These calculated values have been blurred a little, so none is exact

Task: estimate the approximate HSE06 hybrid DFT result for substitutional Ti on the Hf site next to substitutional S on the O site in baddeleyite-type HfO₂.
Answer: transition level above valence band (+4/+2) 1.87 eV